Estimated by a model fitted to DFT

| compound | theory | remark | work of separation [J/m²] |
|---|---|---|---|
| FeAl6(111) grown on Na2Se(111) | ML-r²SCAN+rVV10 | this method failed a lab check: work of separation | 0.5 |
| FeAl3Si2(110) grown on NbB2(10-11) | ML-r²SCAN+rVV10 | - | 2.7 |
| In4Te3(010) grown on cubic CdSe(110) | ML-r²SCAN+rVV10 | - | 0.4 |
| NdPt2(110) grown on GdAlO3(100) | ML-r²SCAN+rVV10 | this method failed a lab check: work of separation | 2 |
| bcc W(110) grown on Ta5N6(0001) | ML-r²SCAN+rVV10 | - | 3 |
| BiFeO3(11-20) grown on Si3Ge(112) [diamond structure (110)] | ML-r²SCAN+rVV10 | - | 2.6 |
| Au(110) grown on SnS(100) | ML-r²SCAN+rVV10 | this method failed a lab check: work of separation | 1.1 |
| HfC(100) grown on CuSbS2(100) | ML-r²SCAN+rVV10 | this method failed a lab check: work of separation | 1.1 |
| BaAg5(11-21) grown on Tm(0001) | ML-r²SCAN+rVV10 | - | 2.3 |
| C2/m TaSb2(10-1) on C2/c LiTa3O8(010) | ML-r²SCAN+rVV10 | this method failed a lab check: work of separation | 0.5 |
| YMg(110) grown on Nb(110) | ML-r²SCAN+rVV10 | - | 2.8 |
| WSi2(001) grown on BaAgP(0001) | ML-r²SCAN+rVV10 | this method failed a lab check: work of separation | 0.9 |
| TaSe3(001) grown on tetragonal BaTiO3(110) | ML-r²SCAN+rVV10 | this method failed a lab check: work of separation | 0.6 |
| Ir(111) grown on Lu(10-10) | ML-r²SCAN+rVV10 | - | 5.1 |
| Fd-3m PrPt2(111) on P63/mmc InSe(0001) | ML-r²SCAN+rVV10 | this method failed a lab check: work of separation | 1.3 |
| LaRh2(111) grown on ZrMo2(111) | ML-r²SCAN+rVV10 | - | 4.7 |
| P42/n Nb3Si(100) on R-3m MoB2(10-11) | ML-r²SCAN+rVV10 | - | 4.5 |
| Cmcm TaB(010) on Fd-3m Si(110) | ML-r²SCAN+rVV10 | this method failed a lab check: work of separation | 4.5 |
| Sr(001) in contact with rock salt-type ZrC(110) | ML-r²SCAN+rVV10 | this method has passed no lab check, and failed one on pairs that react | 2.2 |
| Fddd SrN6(011) on Fddd Ag2SeO4(011) | ML-r²SCAN+rVV10 | - | 0.8 |
| La(001) in contact with Zr-ended orthorhombic perovskite-type CaZrO3(010) | ML-r²SCAN+rVV10 | this method failed a lab check: a work of adhesion's change between two substrates | 1.5 |
| R-3c Fe2O3(01-12) on Fd-3m Ca2Ta2O7(100) | ML-r²SCAN+rVV10 | - | 1.3 |
| Th3P4(110) grown on trigonal GeO2(10-11) | ML-r²SCAN+rVV10 | - | 2.2 |
| Re(0001) in contact with β-NaFeO2-type LiGaO2(100) | ML-r²SCAN+rVV10 | this method failed a lab check: a work of adhesion's change between two substrates | 2 |
| ZrB12(110) grown on ferroelectric orthorhombic HfO2(110) | ML-r²SCAN+rVV10 | this method failed a lab check: work of separation | 2.8 |
| P63/mmc Zr2InN(0001) on P-62m Pd2Ge(10-10) | ML-r²SCAN+rVV10 | - | 4.2 |
| InF3(10-14) grown on ZnSiN2(010) | ML-r²SCAN+rVV10 | - | 2.1 |
| ThNi2(10-11) grown on Ti2AlN(0001) | ML-r²SCAN+rVV10 | - | 3.9 |
| Cu2ZnGeTe4(001) grown on ZrOS(100) | ML-r²SCAN+rVV10 | - | 1.4 |
| TiB2(0001) grown on LaB6(111) | ML-r²SCAN+rVV10 | - | 4.3 |
| Zr2Se(100) grown on Rh(110) | ML-r²SCAN+rVV10 | - | 3.7 |
| Os(0001) in contact with BaO-ended cubic perovskite-type BaSnO3(001) | ML-r²SCAN+rVV10 | this method failed a lab check: a work of adhesion's change between two substrates | 0.8 |